# Estimates from a network trained on simulations for real and hypothetical materials (not simulated directly)

We ran ML-DFT-HSE06 on Mg on La's site in LaOF (R-3m) (remark: further charges may be stable) and found that its ε(0/-) − E<sub>v</sub> is 0.94 eV. When a V<sub>Cl</sub> center in nickelous chloride (P4<sub>2</sub>/mnm) is calculated with ML-DFT-HSE06 (remark: further charges may be stable), the ε(0/-) − E<sub>v</sub> is 3.23 eV. When a Co<sub>In</sub> center in GaInCuAgTe<sub>4</sub> (I-4) is calculated with ML-r²SCAN+rVV10 with HSE06 band edges (remark: further charges may be stable), the ε(0/-) − E<sub>v</sub> is 0.18 eV. When a C<sub>N</sub> center in Zn<sub>3</sub>YN<sub>3</sub> (P6<sub>3</sub>/mmc) is calculated with ML-r²SCAN with HSE06 band edges (remark: further charges may be stable), the ε(0/-) − E<sub>v</sub> is 0.39 eV. When interstitial H in KS2O3 (Cc) is calculated with ML-DD-RSH-CAM (remark: further charges may be stable), the ε(0/-) − E<sub>v</sub> is 4.27 eV. We ran ML-r²SCAN+rVV10 with HSE06 band edges on a F<sub>S</sub> center in palladium disulfide (Pbca) (remark: further charges may be stable) and found that its ε(0/-) − E<sub>v</sub> is 0.45 eV. When Ru on Sc's site in CaAgScS3 (P21/m) is calculated with ML-DD-RSH-CAM (remark: further charges may be stable), the ε(0/-) − E<sub>v</sub> is 1.09 eV. We ran ML-r²SCAN with HSE06 band edges on N on O's site in CaGeO3 (I41/a) (remark: further charges may be stable) and found that its ε(0/-) − E<sub>v</sub> is 2.32 eV. When a W<sub>Cd</sub> center in ZnCdTe<sub>2</sub> (Cm) is calculated with ML-r²SCAN+rVV10 with HSE06 band edges (remark: further charges may be stable), the ε(0/-) − E<sub>v</sub> is 1.61 eV. We ran ML-r²SCAN+rVV10 with HSE06 band edges on a Sb<sub>Te</sub> center in tellurium (P3<sub>1</sub>21) (remark: further charges may be stable) and found that its ε(0/-) − E<sub>v</sub> is 0.00 eV. When a C<sub>N</sub> center in aluminium nitride (P6<sub>3</sub>mc) is calculated with ML-DFT-r2SCAN (remark: further charges may be stable), the ε(0/-) − E<sub>v</sub> is 1.76 eV. We ran ML-r²SCAN+rVV10 with HSE06 band edges on a V<sub>As</sub> center in ZnSr<sub>2</sub>AsP (Pmmn) (remark: further charges may be stable) and found that its ε(0/-) − E<sub>v</sub> is 1.02 eV. When a H<sub>i</sub> center in InScSe<sub>2</sub> (R3m) is calculated with ML-DFT-HSE06 (remark: further charges may be stable), the ε(0/-) − E<sub>v</sub> is 0.01 eV. We ran ML-DFT-HSE06 on a Pt<sub>O</sub> center in AlGaO<sub>3</sub> (Pna2<sub>1</sub>) (remark: further charges may be stable) and found that its ε(0/-) − E<sub>v</sub> is 3.77 eV. When an Y<sub>Ta</sub> center in Fe<sub>3</sub>In<sub>3</sub>Ta<sub>7</sub>YO<sub>28</sub> (P-1) is calculated with ML-DFT-HSE06 (remark: further charges may be stable), the ε(0/-) − E<sub>v</sub> is 0.65 eV.